Machine-learning estimates, not calculations

{"formula": "Pnma NiSi(001) on P-3m1 CaCd2As2(10-11)", "xc": "estimated r2SCAN+rVV10", "remark": "this method failed a lab check: work of separation", "W_sep [J m⁻²]": 1.2}
{"formula": "film of CdF₂(111) on OsAl₂(001)", "xc": "estimated r2SCAN+rVV10", "W_sep [J m⁻²]": 1.9}
{"formula": "film of NdPt₂(110) on Ir₂Si(001)", "xc": "estimated r2SCAN+rVV10", "W_sep [J m⁻²]": 3.8}
{"formula": "film of AuSn₄(010) on NaBr(100)", "xc": "estimated r2SCAN+rVV10", "remark": "this method failed a lab check: work of separation", "W_sep [J m⁻²]": 0.3}
{"formula": "Pnma Ir3Si4(100) on Cmcm ZrSi(010)", "xc": "estimated r2SCAN+rVV10", "W_sep [J m⁻²]": 2.8}
{"formula": "film of CaAg(111) on PdHg(101)", "xc": "estimated r2SCAN+rVV10", "W_sep [J m⁻²]": 1.9}
{"formula": "P4/mmm MnPt(110) on I4/mmm TiGa3(101)", "xc": "estimated r2SCAN+rVV10", "W_sep [J m⁻²]": 3.4}
{"formula": "film of NbIr(101) on SrMg₂Bi₂(101̄1)", "xc": "estimated r2SCAN+rVV10", "remark": "this method failed a lab check: work of separation", "W_sep [J m⁻²]": 1.7}
{"formula": "I4/mmm NbPd3(001) on C2/m Hf2Te(100)", "xc": "estimated r2SCAN+rVV10", "W_sep [J m⁻²]": 2.9}
{"formula": "P63/mmc Tc(0001) on Pnma PtGe(101)", "xc": "estimated r2SCAN+rVV10", "W_sep [J m⁻²]": 3.6}
{"formula": "I4/mmm Gd2BiO2(101) on Pm-3m LuMg(110)", "xc": "estimated r2SCAN+rVV10", "W_sep [J m⁻²]": 1.9}
{"formula": "P6/mmm ThNi2(0001) on Pm-3m HoMg(110)", "xc": "estimated r2SCAN+rVV10", "W_sep [J m⁻²]": 3.2}